According to an ML model of a dielectric-dependent hybrid+SOC, β-Sc1.25Ga0.75O3/β-Al1.5Ga0.5O3 on β-Al0.5In0.25Ga1.25O3(−201) (remark: this method failed a lab check) has a valence band offset of the first layer with respect to the second layer of 0.3 eV. At the ML-r2SCAN with hybrid band edges level, amorphous Zr0.6Lu0.4O1.8 on 4H-SiC (remark: a learned potential made the glass; this method failed a lab check) shows an electron tunneling barrier of 0.4 eV. At the ML-DFT-r2SCAN level, an isolated Sn impurity in fcc platinum shows an E_sol relative to the pure solute element of -1.4 eV. According to ML-DFT-r2SCAN, Au2CuGa (P4/mmm) has a shear modulus μ of 23 GPa.